formula & symmetry & system & theory & remark & result \\
\hline
monoclinic manganese fluosilicate & P2$_1$/c, #14 & - & ML-r2SCAN+U & - & estimated band-gap energy 5.6 eV \\
glassy GaAlNaO$_x$ (Ga:Al:Na = 53:41:6) & - & - & ML-r2SCAN with HSE06's shift & a learned potential made the glass; this method failed a lab check & estimated optical band gap E$_g$ from the Tauc plot 3.9 eV \\
amorphous La46As34Y20 oxide & - & - & ML-r²SCAN & a learned potential made the glass & formation energy per atom -3.1 eV/atom \\
orthorhombic CoBeAs & Pnma, #62 & - & ML-r²SCAN & - & bulk elastic modulus 138 GPa \\
cubic Fe$_2$Ru & Fd$\bar{3}$m, #227 & (100)-oriented surface & ML-r²SCAN & - & specific surface energy 2.7 J/m² \\
hexagonal Fe$_5$TeAs$_3$Se & P6$_3$/mmc, #194 & neutral tellurium vacancy (VTe), Te-rich growth conditions & ML-r²SCAN & - & defect formation energy 1.7 eV \\
Ga$_{0.7}$Al$_{0.3}$O$_{1.5}$ deposited on 4H-SiC & - & - & ML-r2SCAN with hybrid band edges & a learned potential made the glass; this method failed a lab check & electron barrier height -0.6 eV \\
Ti6In6Co18B3Au5 & P4/mmm & - & ML-r²SCAN & - & average linear thermal expansion coefficient at 300 K 12 ppm/K \\
1L-PtSe$_2$ on a HfSiS electrode & - & - & ML-r2SCAN+rVV10 & - & unrelaxed work of separation W$_{sep}$ 0.3 J/m² \\
triclinic Al$_2$MgSe$_4$ & P1, #1 & - & ML-r²SCAN & - & m$_h$ 2.1 m_0 \\
Hf2O(SO4)2 & C2/m & - & ML-r²SCAN & - & shear elastic modulus 40 GPa \\
monoclinic Au$_4$Cu$_2$La$_3$ & C2/m, #12 & - & ML-r²SCAN & - & plasma energy 4.1 eV \\